Bi2FeO5 (P-1) | ML-r2SCAN+U | density 7.99 g/cm³
C16H14Na2N6O5 (C2) | ML-r2SCAN+rVV10 shifted to the HSE06 gap | birefringence at 589 nm 0.39